Formula, Symmetry, Case, Method, Migration energy barrier [eV]
MgP6N12H4, Cmce, "N migration by the vacancy mechanism, charge: -3, path: the easiest", ML-r2SCAN on a learned potential's paths, 1.6
tetragonal ThLa₄N₅, "I4/m, no. 87", "Th diffusing interstitially, path: the easiest", ML-r2SCAN on a learned potential's paths, 1.3
monoclinic MoSc₅N₅, "C2/m, no. 12", "N diffusing interstitially, path: the easiest", ML-r2SCAN on a learned potential's paths, 2.4
monoclinic TaAmO₄, "C2/c, no. 15", "O vacancy hopping, ion charge: -2, path: the easiest", ML-r2SCAN on a learned potential's paths, 0.6
Na3CaCu2O8, Pna21, "Na migration by the vacancy mechanism, charge: 2, path: the easiest", ML-r2SCAN on a learned potential's paths, 0.5
monoclinic Sr₆Te₃O₂, "C2/m, no. 12", "O diffusing interstitially, path: the easiest", ML-r2SCAN on a learned potential's paths, 1.0
monoclinic La₂Te₄O₁₁, "C2/c, no. 15", "La vacancy hopping, ion charge: 3, path: the easiest", ML-r2SCAN on a learned potential's paths, 1.9
rhombohedral Fe₈Se₉, "R3̄m, no. 166", "Se diffusing interstitially, path: the easiest", ML-r2SCAN+rVV10 on a learned potential's paths, 0.5
tetragonal AlTlLi₂O₄, "I4̄2m, no. 121", "Tl vacancy hopping, ion charge: 1, path: the easiest", ML-r2SCAN on a learned potential's paths, 1.5
tetragonal V₄MgO₉, "P4/n, no. 85", "Mg vacancy hopping, ion charge: 2, path: the easiest", ML-HSE06 on a learned potential's paths, 2.7
orthorhombic AlIn₇P₈, "C222, no. 21", "Al diffusing interstitially, ion charge: 3, path: the easiest", ML-HSE06 on a learned potential's paths, 1.5
orthorhombic RhVLaSr, "Pmm2, no. 25", "La vacancy hopping, path: the easiest", ML-r2SCAN on a learned potential's paths, 0.8
orthorhombic Ti₂Cd₃O₇, "Cmc2₁, no. 36", "Ti vacancy hopping, ion charge: 2, path: the easiest", ML-r2SCAN on a learned potential's paths, 2.3
tetragonal PtCa₂O₄, "I4₁/acd, no. 142", "Ca vacancy hopping, ion charge: 2, path: the easiest", ML-HSE06 on a learned potential's paths, 0.9
orthorhombic Ta₂BaO₆, "Pbam, no. 55", "O vacancy hopping, ion charge: -2, path: the easiest", ML-HSE06 on a learned potential's paths, 0.6
orthorhombic Sc₂MgO₄, "Pnma, no. 62", "Mg vacancy hopping, ion charge: 2, path: the easiest", ML-HSE06 on a learned potential's paths, 0.7